triclinic C₁₄H₃₄N₄O₄ (No. 2) by ML-r2SCAN+rVV10 -> transverse sound velocity 2.35 km/s
NbAlV2O9 (Cmcm) by ML-DFT-r2SCAN -> transverse sound velocity 3.92 km/s
TaHf2B2 (P4/mmm) by ML-DFT-r2SCAN -> transverse sound velocity 3.31 km/s
rhombohedral Sc₂CoAl₃ (No. 166) by ML-DFT-r2SCAN -> transverse sound velocity 4.57 km/s